{"compound": "CsSbTe2", "space_group": "R-3m, rhombohedral", "method": "ML-DFT-HSE06", "estimated band gap [eV]": 1.2}